Neural-network predictions for possibly hypothetical materials

| formula | space group | system | functional | result |
|---|---|---|---|---|
| cubic Mg2Zr13Zn9Ir3Pd3 | F-43m | - | ML-r2SCAN | wavelength (dip in reflectance) 507 nm |
| tetragonal Co2Ga3 | I4/mmm | - | ML-r2SCAN | largest spin moment within a sphere 0.85 μB |
| Na2AlIO6 | R3 | - | ML-r2SCAN+rVV10 | electron density of states mass 0.64 m_e |
| triclinic K4Eu2BeHgAs4 | P1 | - | ML-r2SCAN+rVV10 shifted to the HSE06 gap | refractive index at 589 nm (along c) 2.79 |
| CaFe6As4 | P-6m2 | - | ML-r2SCAN | resistivity times mean free path 34.6 ×10⁻¹⁶ Ω m² |
| orthorhombic LaRhIn3 | Cmcm | - | ML-r2SCAN | interband ε2 (1.25 eV) 25.8 |
| tetragonal La7Co2Sn2Ru2 | P4/mnc | - | ML-r2SCAN | interband ε2 (5 eV) 7.53 |
| SrTiOF4 | Pbcm | - | ML-r2SCAN | reflectance below the gap 0.0650 |
| junction between In0.125Ga0.875As and In0.1875Al0.8125As0.9375P0.0625 on a (001) GaAs substrate | - | - | ML-HSE06 + spin-orbit coupling | predicted first layer's gap 1.09 eV |
| NaCaB9O15 | R3c | - | ML-r2SCAN shifted to the HSE06 gap | onset of direct absorption at 1 per μm 8.09 eV |
| tetragonal Ba2Ca3Cu10Si5Te20 | I-42m | T = 300 K | ML-r2SCAN+rVV10 | heat capacity weighted anharmonic linewidth percent of frequency 5.27 |
| trigonal Cs2CrZr4 | P-3m1 | - | ML-r2SCAN+rVV10 | log moment slope with log volume 0.36 |
| LaSe2Cl | Pm | - | ML-r2SCAN+rVV10 | longitudinal sound speed 3.42 km/s |
| Sc2NiIr2AgAl2 | P2 | - | ML-r2SCAN | lowest plasma frequency 3.60 eV |
| MgZr4Al4As4Se6 | Pmn21 | - | ML-HSE06+D3 | density 5.29 g/cm³ |
| tetragonal CaNiC | P4_2/mmc | - | ML-r2SCAN | highest phonon frequency 928 cm-1 |